According to ML-r2SCAN, Sc3PdZn2 in Cmmm has a bulk modulus of 94 GPa.
According to ML-r2SCAN, Ba5Ti2Bi2F26 in C2/c has a bulk modulus of 46.8 GPa.
At the ML-r2SCAN level, CrOs2CoP2 in R-3 shows a bulk modulus of 239 GPa.
At the ML-r2SCAN level, BaHf2O4 in P4/mnc shows a bulk modulus of 168 GPa.